1. monoclinic La2Si2O7(011)/orthorhombic FeP2(101) interface: ML-r2SCAN+rVV10 (remark: this method failed a lab check) work of separation 0.77 J/m^2
2. trigonal Si3N4(10-10)/cubic NaCl(100) interface: ML-r2SCAN+rVV10 (remark: this method failed a lab check) work of separation 0.89 J/m^2
3. P63mc InN(11-20) on P6/mmm YSi2(10-10): ML-r2SCAN+rVV10 (remark: this method failed a lab check) work of separation 2.13 J/m^2
4. tetragonal NbGa3(001)/tetragonal AlInAs2(100) [zincblende (110)] interface: ML-r2SCAN+rVV10 (remark: this method failed a lab check) work of separation 1.51 J/m^2
5. trigonal Co2AlSi2(11-20)/orthorhombic CaCl2(010) interface: ML-r2SCAN+rVV10 (remark: this method failed a lab check) work of separation 0.40 J/m^2
6. P63/mmc Hf(0001) on Pm-3m NbIr3(111): ML-r2SCAN+rVV10 (remark: this method failed a lab check) work of separation 5.63 J/m^2
7. cubic RbMnF3(100)/cubic LiH(100) interface: ML-r2SCAN+rVV10 (remark: this method failed a lab check) work of separation 0.97 J/m^2
8. cubic CsPbBr3(100)/cubic RbCl(100) interface: ML-r2SCAN+rVV10 (remark: this method failed a lab check) work of separation 0.31 J/m^2